Estimates for ideal, clean interfaces

Compound  Theory  Remark  Work of separation [J/m²]
Fm-3m LaH2(110) on Fm-3m CeO2(111)  estimated r2SCAN+rVV10  this method failed a lab check: work of separation  1.8